Machine-learning estimates for materials that may not exist

BaO-terminated BaSnO₃ (001)–Pb (001) interface; ML-r2SCAN+rVV10 (remark: this method failed a lab check); work of interfacial separation per unit area 0.45 J/m²
Au(001) on Ti-ended Ti2AlC(0001) (211 MAX structure); ML-r2SCAN+rVV10 (remark: this method failed a lab check); work of interfacial separation per unit area 4.57 J/m²
GaN (101̄0)–Ag (111) interface; ML-r2SCAN+rVV10 (remark: this method failed a lab check); work of interfacial separation per unit area 1.41 J/m²
Pt(001) on NiGe(011) (MnP structure); ML-r2SCAN+rVV10 (remark: this method failed a lab check); work of interfacial separation per unit area 3.56 J/m²
Li₂O (111)–Os (0001) interface; ML-r2SCAN+rVV10 (remark: this method failed a lab check); work of interfacial separation per unit area 0.68 J/m²
brookite-structured TiO₂ (001)–La (111) interface; ML-r2SCAN+rVV10 (remark: this method failed a lab check); work of interfacial separation per unit area 2.41 J/m²
Si-terminated La₂SiO₅ (010)–Al₃Sc (111) interface; ML-r2SCAN+rVV10 (remark: this method failed a lab check); work of interfacial separation per unit area 0.96 J/m²
SnO₂ (100)–Mo (110) interface; ML-r2SCAN+rVV10 (remark: this method failed a lab check); work of interfacial separation per unit area 3.60 J/m²